the rhombohedral Ni3Ag2 (10-11) surface in R-3m was studied in ML-RPBE, where its adsorption energy of OH by RPBE equals 0.21 eV. hexagonal MoBaP2 in P63/mmc was studied in ML-HSE06, where its estimated band gap equals 0.00 eV. arsenic-antimony-tellurium-selenium glass (19 at.% As, 13 at.% Sb, 25 at.% Te and 43 at.% Se) was studied in ML-HSE06 (remark: a learned potential made the glass), where its estimated gap without tail states equals 1.62 eV. Within ML-r2SCAN, the monoclinic Ba3O (20-1) surface in C2/m is found to have a work function of 2.44 eV. The Ca_Ba–Ba_Ca double antisite in hexagonal Ba6SrCa2 in P-6m2 (charge: 0) was studied in ML-r2SCAN, where its energy to exchange two nearby atoms equals -0.13 eV. Within an ML model of a dielectric-dependent hybrid + spin-orbit coupling, β-Al1.5In0.5O3/β-AlIn0.5Ga0.5O3 on β-AlGaO3(010) (remark: this method failed a lab check) is found to have an electron barrier from the first layer into the second of -0.85 eV. Within ML-r²SCAN+rVV10, the (11-26) surface of Te2SeO9 in P-3c1 is found to have an ionization potential of 7.51 eV. Within ML-r2SCAN, the orthorhombic Ni2C (010) surface in Pnnm is found to have a work function of 4.75 eV. amorphous Ti89Sn11 oxide was studied in ML-r²SCAN+rVV10 (remark: a learned potential made the glass), where its Young's modulus equals 124 GPa. Within ML-r²SCAN with HSE06 band edges, a film of ScGa3 on cadmium selenide (0001) (remark: this method failed a lab check) is found to have an electron barrier of -0.49 eV. Within ML-r2SCAN, the orthorhombic Ta3V3CoGe (013) surface in Imm2 is found to have a surface energy of 2.72 J/m². Within ML-r²SCAN+rVV10, the (010) surface of C6H10O3 in P-1 is found to have an ionization potential of 5.98 eV.